Surrogate-model predictions for real and hypothetical materials.

formula  symmetry  method  remark  result
tantalum gallium selenide (TaGaSe)  #129  ML-rev-vdW-DF2  -  estimated band gap 0.0 eV
amorphous In25Te54Se21  -  ML-r2SCAN+rVV10  a learned potential made the glass  tensile modulus 24 GPa
bismuth(0001) deposited on boron nitride (110) (zinc blende type)  -  ML-r2SCAN+rVV10 with HSE06 band edges  -  E_c − E_F at the interface 2.2 eV
intermetallic Y2IrGa3  #8  ML-r2SCAN+rVV10  -  shear modulus μ 46 GPa
(30-32) intermetallic DyPtAl surface  #189  ML-r2SCAN  -  work function φ 3.6 eV
interface of Al0.3125In0.6875P with Hg0.375Cd0.375Mg0.25S0.625Se0.375, strained to InP (001)  -  ML-HSE06 + spin-orbit coupling  this method failed a lab check  barrier height for holes going from the first layer to the second layer 0.5 eV
amorphous SiO2/HfO2 interface modified by an oxide layer of 75 at.% Po and 25 at.% P on a cation basis  -  ML-r2SCAN  a learned potential made the glass; this method failed a lab check; the HfO2 is largely crystalline  threshold-voltage change (ΔV_TH) -0.98 V
GaAs0.25P0.5Sb0.25/Al0.5625Ga0.4375P on Ge(110)  -  ML-HSE06 + spin-orbit coupling  this method failed a lab check  barrier height for holes going from the first layer to the second layer 0.8 eV